formula	space group	method	result
film of Mg₃Nb₆O₁₁(01-12) on Si(110)	-	ML-r2SCAN+rVV10 with HSE06 band edges	valence offset (film less substrate) -0.09 eV
Sb₇CuO₁₀Cl₃	Fm-3m	ML-r2SCAN+U	hole mass 4.4 m_e